ML-r2SCAN+U predicts that triclinic C₄Fe₂MgO₁₂ (P1̄) has a CBM effective mass of 31 m₀.

ML-DFT (r2SCAN) gives orthorhombic HfLa₂MoO₈ (P2₁2₁2₁) a CBM effective mass of 9.0 m₀.